Machine-learning estimates, not calculations

## Zn (0001) on Ac (100)
ML-estimated r2SCAN+rVV10 results
separation work: 1.9 J m⁻²

## Nb3B4 (001) on MgB4 (101)
ML-estimated r2SCAN+rVV10 results
remark: this method failed a lab check: work of separation
separation work: 3.07 J m⁻²

## GaP (100) on MgAs4 (100)
ML-estimated r2SCAN+rVV10 results
separation work: 1.16 J m⁻²

## HfSiO4 (100) on CuInO2 (01-12)
ML-estimated r2SCAN+rVV10 results
separation work: 1.46 J m⁻²

## LiI (111) on Ag2BaSnSe4 (010)
ML-estimated r2SCAN+rVV10 results
separation work: 0.5 J m⁻²

## Ti5Si4 (001) on Bi (01-12)
ML-estimated r2SCAN+rVV10 results
separation work: 1.95 J m⁻²

## SrPd5 (10-10) on bcc W (100)
ML-estimated r2SCAN+rVV10 results
separation work: 5.02 J m⁻²

## ScAl3 (111) on Ni3Si (111)
ML-estimated r2SCAN+rVV10 results
separation work: 3.46 J m⁻²

## Y2BiO2 (001) on SrS (100)
ML-estimated r2SCAN+rVV10 results
remark: this method failed a lab check: work of separation
separation work: 0.54 J m⁻²

## Ru (10-10) on FeCo (110)
ML-estimated r2SCAN+rVV10 results
separation work: 4.74 J m⁻²

## Ta (100) on TaS3 (10-2)
ML-estimated r2SCAN+rVV10 results
separation work: 3.22 J m⁻²

## Au (110) on CrN (100)
ML-estimated r2SCAN+rVV10 results
remark: this method failed a lab check: work of separation
separation work: 1.59 J m⁻²

## MgAu (110) on hexagonal GaN (10-10)
ML-estimated r2SCAN+rVV10 results
remark: this method failed a lab check: work of separation
separation work: 1.54 J m⁻²

## YNiBi (110) on BeF2 (10-11)
ML-estimated r2SCAN+rVV10 results
separation work: 0.99 J m⁻²

## Te2SO7 (010) on Cu2CdSnTe4 (001)
ML-estimated r2SCAN+rVV10 results
separation work: 0.19 J m⁻²

## bcc W (110) on Cu2SnTe3 (121)
ML-estimated r2SCAN+rVV10 results
separation work: 2.46 J m⁻²